Estimates, from a fitted model

Columns: ML-estimated room-temperature thermal conductivity [W/(m K)]; ML-estimated bulk modulus [GPa]; ML-estimated highest optical phonon frequency [cm⁻¹]; ML-estimated Debye temperature [K]; ML-estimated formation energy [eV/at.]
AsCl5: 1.33 7.6 470 150 -0.59
EuFPbSbS3: 0.64 40 375 200 -1.46
Si$_{0.01}$Ge$_{0.99}$ (space group P6$_3$/mmc, no. 194): 16.4 73 346 360 -0.02
Ga$_{1.8}$Cu$_{0.24}$S$_{2.76}$: 2.95 54 407 310 -0.90
RbMgBO3: 2.29 58 1286 380 -2.73
Ni$_{1.06}$Co$_{0.94}$ScSbO$_6$: 4.81 180 725 530 -2.10
AgErO$_2$: 5.8 120 596 270 -2.52
Bi$_2$LiMg$_2$: 2.96 34 248 200 -0.43
Ca$_{0.99}$Ba$_{0.01}$Te (space group Fm$\bar{3}$m, no. 225): 5.1 41 172 250 -1.90
Er$_2$O$_{21}$Si$_6$Tm$_2$Yb$_2$: 4.06 150 1067 480 -3.55
NaPSe$_2$ (space group Fm$\bar{3}$m, no. 225): 1.43 23 387 200 -0.60
Mg$_2$Sn$_{0.94}$Si$_{0.06}$: 4.72 43 237 350 -0.25
ordered Sr$_{1.25}$Ca$_{0.75}$Ge: 1.13 35 188 260 -0.64
KCaF3: 4.44 50 376 420 -3.74
Br$_9$Cs$_3$La$_2$: 0.50 15 163 140 -2.26
BiNaOSe (space group P4/nmm, no. 129): 0.95 51 450 210 -1.11